Within ML-r2SCAN, Ge2HfK2O7 (#2) (at 300 K) is found to have an isotope-pure lattice thermal conductivity (LTC) of 2.01 W/m-K.